## Ge in W at 600 K
ML-r2SCAN meta-GGA results
free energy change per solute atom on segregation from the bulk to grain boundaries: -1.51 eV

## Rh alloyed with Mo (T = 800 K)
ML-r2SCAN meta-GGA results
free energy change per solute atom on segregation from the bulk to grain boundaries: -0.16 eV